Within ML-r2SCAN+rVV10, MgFe2O6 in P-31m, no. 162 is found to have a G-modulus of 79 GPa. KInS2 in C2/c, no. 15 was studied in ML-r2SCAN meta-GGA, where its G-modulus equals 11.4 GPa. Within ML-r2SCAN meta-GGA, Ag2MgP2Se6 in C2/c, no. 15 is found to have a G-modulus of 14.6 GPa. CdOF in P1 was studied in ML-r2SCAN+U, where its G-modulus equals 22.4 GPa. Within ML-r2SCAN meta-GGA, Y4In2CN in Pm-3m, no. 221 is found to have a G-modulus of 63 GPa. Within ML-r2SCAN+U, Mg7ZnCu2O10 in I4/m, no. 87 is found to have a G-modulus of 110 GPa. K2Zn2SnSeO4 in C2/c, no. 15 was studied in ML-r2SCAN meta-GGA, where its G-modulus equals 28.3 GPa. Within ML-r2SCAN meta-GGA, Sc3Al in P4/mmm, no. 123 is found to have a G-modulus of 43.9 GPa. Within ML-r2SCAN+rVV10, KAcOTe in P4/nmm is found to have a G-modulus of 20.6 GPa. Within ML-r2SCAN meta-GGA, LaYCN2O2 in Imm2, no. 44 is found to have a G-modulus of 28.2 GPa. Within ML-r2SCAN meta-GGA, ZrTiIn4Ge2 in Pmm2 is found to have a G-modulus of 38.5 GPa. Within ML-r2SCAN meta-GGA, ScTa4C4 in I4/m is found to have a G-modulus of 167 GPa. KPtIn in P21/c was studied in ML-r2SCAN+rVV10, where its G-modulus equals 11.9 GPa. Within ML-r2SCAN+rVV10, Y6Al2N in Fm-3m is found to have a G-modulus of 43.7 GPa. Within ML-r2SCAN meta-GGA, La2ZnAsFe2 in P63/mmc, no. 194 is found to have a G-modulus of 30.1 GPa. Within ML-r2SCAN meta-GGA, Tb2TaNbAg2O9 in R3, no. 146 is found to have a G-modulus of 59 GPa.